crystal	symmetry	case	method	mean electron mass [m_e]
tetragonal Mn4Er8Sr5O21	I4/m	-	ML-r2SCAN+U	1.34
CsB7O10(OH)2	C2/c	-	ML-r2SCAN	0.60
Ac2Ti2Zn3Se3S7	P-1	-	ML-r2SCAN	1.74
Nd2Ta3Be2Ag3O14	P-1	-	ML-r2SCAN	0.70
triclinic C4H10BN3	P1	-	ML-r2SCAN+rVV10	2.8
CaBrCl3	Cmcm	-	ML-r2SCAN+rVV10	1.05
monoclinic ordered Cs0.5K1.5CdSn	Pm	-	ML-r2SCAN	0.66
monoclinic CsFrBr4F22	P21	-	ML-r2SCAN	15.5
rhombohedral ordered Zn0.8Cd0.2O	R-3m	-	ML-HSE06 with spin-orbit coupling where it matters, over all directions	0.214
C2H9Ag2N2S3Ge	P-1	-	ML-r2SCAN+rVV10	0.76
KLiB12H12	P-4	-	ML-r2SCAN	0.79
monoclinic WTa2ZrTl2O11	C2/c	carriers: electrons	ML-HSE06 with spin-orbit coupling where it matters, over all directions	0.86